a-Se$_{42}$Te$_{24}$Ge$_{23}$Ga$_{11}$
functional: an ML model of a learned potential
mass per unit volume: 4.73 g cm⁻³

LiBaBiMoO$_{6}$ [P2$_{1}$/m]
functional: ML-HSE06
predicted energy band gap: 4.09 eV

SrGe$_{2}$As$_{2}$ [P4$_{2}$mc], at a temperature of 300 K
functional: ML-r²SCAN+rVV10
isotopically pure lattice thermal conductivity: 1.35 W/m-K

(112)-oriented Pr$_{2}$Pd$_{2}$Bi surface [Immm]
functional: ML-r2SCAN
vacuum work function: 3.41 eV